Estimates, from a fitted model

Columns: ML-estimated thermal expansion coefficient [ppm/K]; ML-estimated thermal conductivity λ [W/(m K)]
Ti0.44Nb0.56 (Cmcm): 8.6 11.5
TiHfF6: -0.4 3.49
Tl3Ir (Im-3): 16.7 4.14
Ca$_2$NiP$_2$ (#139): 16.3 18.2
Zr$_2$CBr: 10.8 21.0
ZnAgSb: 20.3 18.9
Pr$_{0.6}$La$_{0.4}$: 9.5 8.6
Ni$_{0.1}$Ti$_{0.9}$B$_{0.91}$ (#225): 7.5 39.3